Neural-network predictions

compound  space group  theory  bulk modulus [GPa]
Cr3O4F2  P-1, no. 2  ML-r2SCAN+U  173